Machine-learning estimates, not calculations

| formula | space group | system | theory | remark | (0/4+) defect level above the top of the valence band [eV] |
|---|---|---|---|---|---|
| monoclinic HfO2 | P21/c | C on O's site next to W on Hf's site | ML-HSE06 | shallow levels aren't counted | 2.34 |